cubic GaAs(110) with an orthorhombic Sr3As4(010) overlayer / ML-r2SCAN+rVV10 with HSE06 band edges / conduction-band offset (Sr3As4 minus GaAs): -0.11 eV
cubic CdS(110) with a cubic SiGe(110) overlayer / ML-r2SCAN+rVV10 with HSE06 band edges / conduction-band offset (SiGe minus CdS): 0.75 eV
orthorhombic BaPdS2(010) with a monoclinic BiO2(001) overlayer / ML-r2SCAN+rVV10 with HSE06 band edges / conduction-band offset (BiO2 minus BaPdS2): -0.38 eV
TiO2(101) [P4_2/mnm] with a cubic BaF2(111) overlayer / ML-r2SCAN+rVV10 with HSE06 band edges / conduction-band offset (BaF2 minus TiO2): 2.53 eV
cubic BP(110) with a tetragonal NbBO4(110) overlayer / ML-r2SCAN+rVV10 with HSE06 band edges / conduction-band offset (NbBO4 minus BP): -0.66 eV
cubic KI(100) with a hexagonal AlN(11-20) overlayer / ML-r2SCAN+rVV10 with HSE06 band edges / conduction-band offset (AlN minus KI): 1.12 eV
tetragonal Mg2NF(001) with a cubic SrTiO3(110) overlayer / ML-r2SCAN+rVV10 with HSE06 band edges / conduction-band offset (SrTiO3 minus Mg2NF): -2.16 eV
tetragonal Ba2ZnN2(101) with a cubic Sc4C3(100) overlayer / ML-r2SCAN+rVV10 with HSE06 band edges / conduction-band offset (Sc4C3 minus Ba2ZnN2): 1.14 eV